Learned estimates of DFT results for materials that may not exist (not calculations)

compound, symmetry, system, method, remark, result
a-ZrO2 covered by BeCr, -, -, ML-DFT-r2SCAN, a learned potential made the glass, unrelaxed work of separation 3.10 J/m²
glassy Ge0.04As0.15Te0.81, -, -, ML-r2SCAN+D3, a learned potential made the glass, formation energy 0.12 eV/atom
monoclinic Cu2CdGeTe3S, Cm, "In_Cd center, at the defect's most favorable μ limit", ML-r2SCAN+rVV10 with HSE06 band edges, further charges may be stable, formation energy with Fermi level in mid gap 0.42 eV
largely disordered CaW on amorphous HfO2, -, -, ML-DFT-r2SCAN, a learned potential made the glass, unrelaxed work of separation 3.50 J/m²
monoclinic Pb2Sb3Te, Cm, -, ML-DFT-r2SCAN, -, estimated band gap 0.00 eV
triclinic Ba2Sr2Pa2As3P3, P-1, -, ML-HSEsol, -, static dielectric constant 23.2
"glassy titanium silicon yttrium oxynitride (Si/(Ti+Si+Y) = 0.25, Y/(Ti+Si+Y) = 0.06, N/(N+O) = 0.28)", -, -, ML-DFT-HSE06, a learned potential made the glass, estimated gap with tail states 3.00 eV
single-layer WSe2/Au(111) interface, -, -, ML-r2SCAN+rVV10, -, unrelaxed work of separation 0.62 J/m²